Surrogate-model predictions

{"compound": "AuZn(110) (Pm3̄m)/YCo₅(112̄1) (P6/mmm)", "method": "ML-r²SCAN+rVV10", "W_sep [J m⁻²]": 3.07}